Predictions of a model fitted to DFT for known or invented materials (not calculations).

According to ML-r2SCAN with HSE06's shift, amorphous Ta46Cu22La18Ti14 oxide (remark: a learned potential made the glass; this method failed a lab check) has an estimated Tauc bandgap Eg of 4.2 eV.